Values estimated by a neural network for materials that may not exist (not first-principles results)

ML-r²SCAN run on K3PuO4 in P2/c, (10-1) surface finished: E_vac − E_VBM = 2.69 eV
ML-r²SCAN run on tetragonal O4 Pr1 Sb1 in I4_1/a, (001) face (remark: 4f levels left out) finished: E_vac − E_VBM = 7.12 eV
ML-r²SCAN run on perovskite dysprosium orthogallate, (121) face (remark: 4f levels left out) finished: E_vac − E_VBM = 6.65 eV
ML-r²SCAN+rVV10 run on RbSm(CO3)2 in C2/c, (100) surface (remark: 4f levels left out) finished: E_vac − E_VBM = 6.07 eV
ML-r²SCAN run on NaTlSnF6 in P312, (2-1-13) surface finished: E_vac − E_VBM = 7.66 eV
ML-r²SCAN run on monoclinic Hf1 S8 Si3 in P2_1, (001) face finished: E_vac − E_VBM = 6.64 eV
ML-r²SCAN+rVV10 run on Rb4SrCl6 in R-3c, (10-14) surface finished: E_vac − E_VBM = 6.20 eV
ML-r²SCAN run on monoclinic P2 S8 Te1 in C2/m, (11-1) face finished: E_vac − E_VBM = 6.04 eV
ML-r²SCAN run on triclinic Al6 Cd1 Mg1 P4 Se5 in P-1, (001) face finished: E_vac − E_VBM = 5.51 eV
ML-r²SCAN+U run on triclinic Cu1 Hf1 Ni1 O4 in P1, (011) face finished: E_vac − E_VBM = 5.65 eV
ML-r²SCAN+rVV10 run on cubic Br6 Cs2 Gd1 Li1 in Fm-3m, (331) face finished: E_vac − E_VBM = 6.65 eV
ML-r²SCAN run on RbBe4(BO3)3 in Pnma, (031) surface finished: E_vac − E_VBM = 5.79 eV